Fe3O (P4/nmm)
functional: ML-r²SCAN
magnitude of the spin polarisation of the Fermi-level density of states: 33.8 %

TiLi (P4/nmm)
functional: ML-r²SCAN
imaginary part of the interband dielectric function at 0.5 eV: 33.0

BaB2C2 (Cmce)
functional: ML-r²SCAN
sub-bandgap reflectance: 0.295

Mg3Ni2Sb3 (Cmcm)
functional: ML-r²SCAN
density: 5.77 g/cm3

SrCu2Au4 (I4/mmm)
functional: ML-r²SCAN
volume-specific absorption cross-section σ_abs/V of a small sphere in H₂O (400–700 nm): 24.2 μm²/μm³

Be2SePo (P-4m2)
functional: ML-r²SCAN
magnitude of the hydrostatic piezoelectric coefficient dh: 0.11 pC/N

YAuAl4Ge2 (R-3m)
functional: ML-r²SCAN
C13: 49 GPa

Ca5Zn2Cu2Ru (P4/mmm)
functional: ML-r²SCAN
dip reflectivity R_dip: 50.3 %